Estimates for ideal, clean interfaces

| crystal | functional | remark | ideal work of separation [J/m^2] |
|---|---|---|---|
| cubic HfC(100) on top of orthorhombic BaBr₂(100) | ML-estimated r2SCAN+rVV10 | this method failed a lab check: work of separation | 0.42 |
| Fm-3m HfB12(100) on Pnma MoGe2(101) | ML-estimated r2SCAN+rVV10 | - | 2.89 |